Read every value below as a machine-learned estimate of what the stated method would give, not as a calculation or measurement. Some random noise has been added.

Result for a H-for-O substitution paired with interstitial Ag (H_O–Ag_i) in θ-alumina (C2/m), estimated HSE06 level, binding energy (positive if they attract) (between neutral defects): 3.90 eV.
The entry for Cd substituting for W in the first coordination shell of the Mn_W substitutional defect in 1L-WSe2 (remark: all defects neutral) records the estimated HSE06 defect-defect binding energy as 1.0 eV.
For the pair binding energy for neutral pair from neutral constituents (positive = bound) for the Na_i–Li_i pair in theta-Al2O3, the estimated HSE06 value is 1.2 eV.
In this work, the pair binding energy for neutral pair from neutral constituents (positive means attraction) for substitutional silver on the aluminum site paired with substitutional arsenic on the oxygen site in rhombohedral perovskite LaAlO3 at the estimated HSE06 level is 1.4 eV.
For a system consisting of a nearest-neighbor v_O–Li_Sn pair in α-tin monoxide (No. 129), the estimated HSE06 binding energy (positive if they attract) (between neutral defects) is about 1.7 eV.
For Cl on N's site next to interstitial Zn in wurtzite GaN (P63mc), estimated HSE06 gives the pair binding energy (energy released on pairing) for neutral pair from neutral constituents as 0.6 eV.
The estimated HSE06 data give the binding energy of the complex for neutral pair from neutral constituents (> 0 is attractive) for the Cu–Ti complex (Cu_i–Ti_i) in monoclinic ZrO2 (P2_1/c, no. 14) as -0.12 eV.
Entry for an adsorbed F atom and one Na atom in place of a host W atom in adjacent positions in the 1L-WS2 lattice (remark: all defects neutral): estimated HSE06 pairwise binding energy = 1.4 eV.
When the B_Ga–W_Ga center in 3C-gallium phosphide is treated with estimated HSE06, the binding energy (positive if they attract) (between neutral defects) is -0.1 eV.
Estimated HSE06 predicts the binding energy (positive if they attract) (between neutral defects) for a silver–carbon defect pair (Ag_Ti–Cᵢ) in tetragonal SrTiO₃ to be 2.41 eV.
Checked the estimated HSE06 binding energy Eb for neutral defects (positive = bound) for Re on Ga's site next to interstitial S in zinc-blende GaP (F-43m) and got 1.6 eV.
Estimated HSE06 | the carbon-antimony pair (C_{i}–Sb_{O}) in θ-aluminum(III) oxide | binding energy (neutral pair from neutral constituents, positive means attraction) | 2.0 eV
If you need the E_bind (neutral pair from neutral constituents, positive = bound) for a vacancy of Ga next to Au on Ga's site in β-Ga2O3 (C2/m), estimated HSE06 gives 2.5 eV.
For a system consisting of a gallium-site vacancy complexed with a vanadium-on-gallium substitution in zinc-blende GaSb (F4̄3m, No. 216), the estimated HSE06 association energy for neutral pair from neutral constituents (positive means attraction) is about 0.61 eV.
The complex binding energy (> 0 is attractive) for neutral pair from neutral constituents that estimated HSE06 assigns to the (O_i–Ca_Al) defect complex in AlAs is 1.0 eV.
The estimated HSE06 value of the binding energy (positive if they attract) (between neutral defects) for a vanadium-for-boron substitution neighboring interstitial iron in zinc blende BN is 0.9 eV.
Estimated association energy for neutral pair from neutral constituents (positive = bound) for a carbon substitutional on aluminum complexed with a ruthenium substitutional on aluminum in theta-aluminum oxide (estimated HSE06): 0.99 eV.
The table lists the estimated HSE06 pair binding energy (neutral defects, positive if bound) for the (Ti_In + Au_In) complex in CuAu-I ordered In0.5Ga0.5As (an ordered alloy) as 0.2 eV.
